Surrogate-model predictions

β-Si3N4, first-neighbour pair formed by the Zr_Si substitutional defect and one Li atom in place of a host Si atom by surrogate HSE06 → binding energy with pair and constituents neutral 0.67 eV
monoclinic HfO2, Cu on Hf's site next to In on Hf's site by ML-HSE06 (remark: shallow levels aren't counted) → transition level for -2/-3 relative to the VBM 2.29 eV
wurtzite AlN (P63mc), C on the N sublattice adjacent to a single Sn atom replacing Al by ML-HSE06 → fixed-charge binding energy for C_N(-1) + Sn_Al(-1) → C_N–Sn_Al(-2) -0.07 eV
hexagonal La2O3 (P-3m1), interstitial Na as a nearest neighbour of an interstitial C atom by estimated HSE06 → binding energy (positive if they attract) (between neutral defects) 1.91 eV
sinoite (Si2N2O), complex of substitutional B on the Si sublattice and a Ta_Si substitution by estimated HSE06 (remark: shallow levels aren't counted) → E(-1/-2) − E_VBM 5.46 eV
InGaZnO4, Mn interstitial with charge 0, ordered crystalline by estimated HSE06 → migration barrier 0.34 eV
Sc2O3, 0 state of interstitial Pd atoms, bixbyite by surrogate r2SCAN → kinetic barrier to long-range diffusion 0.82 eV
ZrO2 (P21/c), interstitial Al diffusion, monoclinic, charge -1 by ML-predicted HSE06 → migration barrier 2.15 eV
bulk 2H-WS2, first-neighbour pair formed by substitutional Ti on the W site and Ti substituting for W by surrogate HSE06 → reaction energy gain for Ti_W(-1) + Ti_W(0) → Ti_W–Ti_W(-1) 0.24 eV
bromellite (BeO), nearest-neighbour configuration of H at an interstitial site and the N-on-O substitution by ML-HSE06 → binding energy when E_F lies at mid-gap 3.11 eV
zinc-blende GaSb, W at a site normally held by Ga next to one Te atom in place of a host Sb atom by estimated HSE06 (remark: shallow levels aren't counted) → transition level above valence band (+1/0) 0.37 eV
hexagonal BN, Ge on B's site next to Hf on B's site by ML-HSE06 → binding energy for E_F pinned at mid-gap 0.33 eV